Machine-learning estimates, not calculations

| formula | space group | case | theory | remark | result |
|---|---|---|---|---|---|
| Si | Fd-3m | Cr on interstitial sites, q = 0, diamond-cubic | surrogate r2SCAN | - | rate-limiting migration barrier 1.01 eV |
| 4H-SiC | P63mc | lithium on the silicon site paired with a vacant carbon site | ML-predicted HSE06 | - | binding energy for Li_Si(-2) + v_C(+1) → Li_Si–v_C(-1) 4.16 eV |
| monoclinic HfO2 | - | B on Hf's site next to a vacancy of Hf | ML-estimated HSE06 | - | complex binding energy for total charge -5 0.41 eV |
| C | Fd-3m | K_C-V_C pair [-1], diamond-cubic | estimated r2SCAN | - | migration barrier 7.71 eV |
| θ-Al2O3 | - | diffusing Pd interstitials [+1] | ML-HSE06 | - | migration barrier 0.36 eV |
| wurtzite AlN | - | complex of a Ge_Al substitution and W on the Al site | ML-estimated HSE06 | - | defect-pair binding energy for Ge_Al(+1) + W_Al(0) → Ge_Al–W_Al(+1) 0.06 eV |
| alpha-GaN | - | C_Ga substitution paired with Y substituting for Ga | ML-HSE06 | - | binding energy (attraction positive) for C_Ga(+1) + Y_Ga(0) + e⁻ → C_Ga–Y_Ga(0) 0.75 eV |
| ZnO | P63mc | C migration by the interstitial mechanism, wurtzite, charge 0 | ML-HSE06 | - | migration energy 1.69 eV |
| α-quartz SiO2 | - | Li atom at an interstitial site beside C in place of one Si atom | surrogate HSE06 | - | binding energy for all-neutral constituents 1.89 eV |
| fluorite CaF2 | - | 1NN complex of Lu on the Ca sublattice with the Li_i defect | ML-HSE06 | - | neutral binding energy 1.32 eV |
| β-Si3N4 | P63/m | P on Si's site next to interstitial vanadium (V, which isn't a vacancy) | estimated HSE | shallow levels aren't counted | ε(1+/2+) − Ev 2.19 eV |
| bulk hexagonal BN | - | Mo_B substitutional defect with a single Ag atom replacing B as its nearest neighbour | ML-predicted HSE06 | shallow levels aren't counted | location of ε(0/-1) above the valence band edge 2.8 eV |
| zinc-blende InP | - | Mn interstitial [+3] | ML-estimated r2SCAN | - | migration barrier 1.21 eV |
| In0.5Ga0.5As, with In and Ga in alternate (001) planes (the real alloy is mostly random) | - | Fe replacing an In atom paired with a Fe atom at an interstitial site | estimated HSE06 | - | charge-conserving binding energy for Fe_In(-1) + Fe_i(+1) → Fe_In–Fe_i(0) 0.74 eV |
| m-ZrO2 | - | S on O's site next to interstitial O | ML-predicted HSE06 | - | complex binding energy, S_O(+6) + O_i(0) → S_O–O_i(+6) 2.41 eV |
| rutile SnO2 | P42/mnm | complex of Ca substituting for Sn and Nb at a Sn site | ML-HSE06 | - | binding energy with the Fermi level at mid-gap 1.37 eV |
| bixbyite In2O3 | - | Zr atom occupying an In site beside P replacing an In atom | ML-estimated HSE06 | - | binding energy for all-neutral constituents 0.39 eV |
| GeO2 | - | interstitial Co in charge state +2, rutile | estimated HSE06 | - | migration barrier 0.5 eV |
| bulk 2H-WS2 | - | In in interstitial configuration carrying total charge +1 | estimated r2SCAN | - | migration barrier 1.43 eV |
| Ga2O3 | C2/m | Cd migration by the vacancy mechanism, β-phase, on Ga's site, paired with a vacancy of Ga, charge -3 | ML-estimated r2SCAN | - | long-range migration barrier 2.09 eV |
| crystalline InGaZnO4, with Ga and Zn ordered in rows | - | Lu on Ga's site next to W on Zn's site | ML-estimated HSE06 | shallow levels aren't counted | ε(+3/+2) − E_V 2.08 eV |
| Y2O3 | Ia-3 | zinc migration by the vacancy mechanism, bixbyite, on Y's site, paired with a vacancy of Y, charge -3 | estimated HSE06 | - | migration enthalpy 2.47 eV |
| molybdenite (MoS2) | P63/mmc | Na on the Mo site paired with Ta at a Mo site | ML-HSE06 | - | binding energy when E_F lies at mid-gap -0.24 eV |